Estimated by a model fitted to DFT

Calculations on the Nb(Ce)–F(i) complex in ceria (CeO2) (space group Fm-3m) with surrogate HSE06 hybrid DFT (remark: shallow levels aren't counted) yield a transition level ε(2+/+) measured from the VBM of 0.51 eV.

With ML-HSE06 hybrid DFT, we obtain for the Nb(Zn)–Cl(i) complex in zincite (zinc oxide) an E_bind for Fermi level in the middle of the gap (positive = bound) of -1.11 eV.